Properties predicted by machine learning

With ML-r2SCAN meta-GGA, we obtain for the (001) surface of Na15CuPt8H16F64 in C2 a surface energy per unit area of 0.23 J m-2.